{"compound": "monolayer ZrS3 on Sn(100)", "method": "ML-r²SCAN+rVV10 with HSE06 band edges", "remark": "this method failed a lab check", "electron barrier [eV]": 0.11}
{"compound": "HfZn₂/CdTe(001) contact", "method": "ML-r²SCAN", "interface energy [J/m²]": 0.46}
{"compound": "Cu₃Au(111) on top of BaWO₄(001) (scheelite type)", "method": "ML-r²SCAN+rVV10 with HSE06 band edges", "electron barrier [eV]": 2.30}
{"compound": "Na2Rh3Ga", "space_group": "R-3m", "system": "neutral Rh vacancy, Rh-rich", "method": "ML-r²SCAN", "defect formation energy [eV]": 0.97}